Estimates, from a fitted model

ML-estimated longitudinal sound velocity [km/s]
orthorhombic CdIr<sub>2</sub>Gd<sub>2</sub> [Immm, #71] 3.62
FeGeTe3 2.91
Cs<sub>0.95</sub>Rb<sub>0.05</sub> 1.48
Sm0.11Ce0.89P2Al2 5.7
Ag<sub>2</sub>CuO 3.96
LuP2SbO9 5.2
BiCdSeO 3.30
AgCl<sub>0.97</sub>F<sub>0.03</sub> 3.03
ZrZnSb2S2 4.47
BaCoS<sub>0.1</sub>Se<sub>1.9</sub>O<sub>6</sub> 4.00
AlW<sub>2</sub>Se 4.21
orthorhombic AlBa<sub>3</sub>N<sub>3</sub> [Cmce, #64] 4.05
GaCa<sub>3</sub>Na<sub>3</sub>N<sub>4</sub> 6.2
NdSbPd 4.04
Ni<sub>6</sub>TiS<sub>9</sub> 5.8
Ga<sub>6</sub>In<sub>2</sub>Mn<sub>3</sub>Sr<sub>3</sub>Sb<sub>14</sub> 3.51
Hg<sub>3</sub>Tm<sub>4</sub>Te<sub>3</sub>S<sub>6</sub> 3.23
BeSrS<sub>2</sub> 5.7
Cu2GeTeS2 4.41
MnTiMg2Sb2 4.64
Ge0.87Mn0.05Sb0.06In0.02Te 3.18
BaK<sub>3</sub>I<sub>5</sub> 2.46
Al<sub>3</sub>Si<sub>5</sub>N<sub>9</sub>O 10.8
Ba<sub>0.92</sub>Ni<sub>4</sub>Sb<sub>3.45</sub>Sn<sub>8.55</sub> 4.13
Zn0.1Ni0.04Cu0.16Te0.7 3.33
Zr<sub>3</sub>CaB<sub>4</sub>H<sub>17</sub>N<sub>2</sub> 5.5
InCu0.38Ag0.62Se2 3.72
NiGeP 6.0
Pb<sub>2</sub>Y<sub>2</sub>O<sub>7</sub> 5.6
Rb0.7Cs0.3Cl 2.92
Gd<sub>6</sub>Cd<sub>2</sub>O<sub>11</sub> 5.1